## La–Ba–Mg–O–N glass (19.8 at.% La, 16.9 at.% Ba, 10.4 at.% Mg, 45 at.% O and 7.9 at.% N)
ML-r2SCAN+rVV10 results
remark: a learned potential made the glass
ρ: 5.44 g/cm3

## amorphous Fe55Cu30Zr15
ML-r2SCAN meta-GGA results
remark: a learned potential made the glass
ρ: 7.80 g/cm3